Properties predicted by machine learning for materials that may not exist

With ML-r²SCAN+rVV10, we obtain for GaAsP (P2_1) an average phonon frequency of 221 cm^-1.
Calculations on SrTbAgS3 (C2/m) with ML-r²SCAN+rVV10 yield an average phonon frequency of 156 cm^-1.